Machine-learning estimates, not calculations

4H-SiC (space group P63mc), Bi on C's site next to interstitial O by ML-HSE06 → binding energy (positive if they attract) (Bi_C(+1) + O_i(0) → Bi_C–O_i(+1)) 0.34 eV
beta-gallia, Ca–C complex (Ca_{Ga}–C_{Ga}) by ML-predicted HSE06 → binding energy (positive if they attract) (between neutral defects) 4.43 eV
o-hafnium dioxide (space group Pca2₁, No. 29), H–Ti complex (Hᵢ–Ti_{Hf}) by ML-estimated HSE06 → binding energy (positive if they attract) (Ti_Hf(-1) + H_i(-1) → Ti_Hf–H_i(-2)) 0.03 eV